Machine-learning estimates, not calculations

With ML-predicted r2SCAN+rVV10, we obtain for Fm-3m Al(100) on R-3c Zr3O(11-23) a work of separation per unit area of 3.04 J/m².
With ML-predicted r2SCAN+rVV10, we obtain for the WN(10-10)/PtF4(100) interface (remark: this method failed a lab check: work of separation) a work of separation per unit area of 1.29 J/m².